At the ML-r2SCAN level, ReMgF₆ (space group R3̄, no. 148) (at 300 K) shows an isotopically pure lattice thermal conductivity of 6.3 W/(m K). At the ML-r2SCAN level, CuZr₆Ge₃O₁₉ (space group P1̄, no. 2) shows an electronic permittivity by r2SCAN of 4.61. According to ML-r2SCAN, a film of CdPb on amorphous ZrO₂ (remark: a learned potential made the glass; this method failed a lab check) has an effective work function of 4.00 eV. At the ML-r2SCAN level, the (01-13) surface of TiMoTc (space group P-3m1) shows an adsorption energy of H by r2SCAN of -1.05 eV.